Surrogate-model predictions

compound & functional & remark & result \\
\hline
Hf-terminated orthorhombic perovskite-structured SrHfO$_3$(010) covered by Rh(111) & estimated r2SCAN+rVV10 & this method failed a lab check: a work of adhesion's change between two substrates & work of separation (WoS) 1.7 J m-2 \\
TaN(10$\bar{1}$0) [P$\bar{6}$2m] grown on NaCl-type HoS(100) & estimated r2SCAN+rVV10 & - & work of interfacial separation 2.5 J m-2 \\
tetragonal ZnSnP$_2$(110) grown on orthorhombic PtO$_2$(100) & estimated r2SCAN+rVV10 & - & work of interfacial separation 2.3 J m-2 \\
fluorite-type DyH$_2$(110) grown on monoclinic HfZrO$_4$(10$\bar{2}$) [ferroelectric hafnia (210)] & estimated r2SCAN+rVV10 & this method failed a lab check: work of separation & work of interfacial separation 1.7 J m-2 \\
fcc Pd(111) grown on rhombohedral ZnPdF$_6$(01$\bar{1}$2) & estimated r2SCAN+rVV10 & this method failed a lab check: work of separation & work of interfacial separation 1.2 J m-2 \\
trigonal TiSe$_2$(0001) grown on hexagonal Ti$_2$InN(0001) & estimated r2SCAN+rVV10 & - & work of interfacial separation 2.7 J m-2 \\
I4/mmm Pt2Si(100) on R-3m Ba2PCl(0001) & estimated r2SCAN+rVV10 & this method failed a lab check: work of separation & work of interfacial separation 0.6 J m-2 \\
Fm-3m PaAs(100) on Pm-3m CoGa(111) & estimated r2SCAN+rVV10 & - & work of interfacial separation 3.5 J m-2 \\
cubic Laves phase YNi$_2$(110) grown on tetragonal Ba$_4$As$_2$O(001) & estimated r2SCAN+rVV10 & this method failed a lab check: work of separation & work of interfacial separation 1.5 J m-2 \\
γ′-Cu$_3$Al(001) grown on tetragonal ZnGeAs$_2$(110) & estimated r2SCAN+rVV10 & this method failed a lab check: work of separation & work of interfacial separation 1.5 J m-2 \\
P63/mmc Be(0001) on P-3m1 Ba5Nb4O15(0001) & estimated r2SCAN+rVV10 & this method failed a lab check: work of separation & work of interfacial separation 0.5 J m-2 \\
tetragonal Ti$_5$Te$_4$(110) grown on cubic La(111) & estimated r2SCAN+rVV10 & - & work of interfacial separation 1.6 J m-2 \\